Estimates, from a fitted model

Columns: ML-estimated thermal conductivity λ [W/(m K)]; ML-estimated formation enthalpy [eV/atom]; ML-estimated modulus of compression [gigapascals]
FeZr$_{2}$I$_{3}$Cl$_{8}$, 0.80 -1.53 13
CsHg2Cl5, 0.372 -1.17 15
Zr$_{0.1}$Ta$_{0.9}$B$_{1.92}$, 68 -0.72 320
PdTa$_{3}$K$_{11}$F$_{28}$, 1.18 -3.20 29
Na$_{0.15}$Li$_{0.85}$InSe$_{2}$, 2.63 -0.98 34
GaCa$_{3}$P$_{3}$, 2.47 -1.15 56
LuHgSb$_{6}$Pd$_{3}$, 7.8 -0.49 90
RbCdSb0.13As0.87, 1.40 -0.48 28
Tl$_{0.05}$Cs$_{0.95}$F, 0.58 -2.78 23
B$_{3}$PRh, 34.0 -0.36 200
Cu$_{3}$SiS$_{4}$, 2.67 -0.53 90
PAuO$_{4}$, 7.2 -1.46 27
InCuS, 1.74 -0.40 56
W$_{2}$Ru$_{4}$Gd$_{5}$NaO$_{22}$, 1.93 -2.51 150
NiLa$_{3}$Sb$_{5}$, 8.5 -1.04 72
Pb$_{2}$RbCl$_{5}$, 0.472 -1.50 19
Ga$_{3}$BP$_{4}$, 26.8 -0.43 100
Mg$_{2}$Ge$_{0.78}$Si$_{0.22}$, 3.91 -0.34 54
Mg0.5Ca0.5F2, 5.00 -4.07 79
SmIn₁.₅Cu₀.₅, 15.0 -0.53 64
Hf$_{2}$Sm$_{2}$O$_{7}$, 1.96 -3.84 180
Ca8GeSn3, 0.96 -0.72 36
As4Hf6O27Sm6, 1.66 -3.25 140
GdBa$_{4}$B$_{3}$O$_{10}$, 1.52 -3.20 80
Li$_{2}$NaSb, 3.17 -0.66 28
Mn$_{0.97}$Zn$_{0.03}$Se, 4.04 -0.83 49
SiP$_{6}$Se$_{11}$, 1.27 -0.20 22
Al$_{2}$Be$_{2}$CaO$_{6}$ [Fddd, #70], 4.75 -3.30 150
Cr$_{2}$Cu$_{0.19}$Fe$_{0.81}$S$_{4}$, 2.85 -0.75 80
Bi$_{2}$Eu$_{2}$Ba, 1.46 -1.16 32
Cr$_{2}$CO$_{8}$, 3.06 -1.40 19
GePd$_{2}$, 28.2 -0.55 160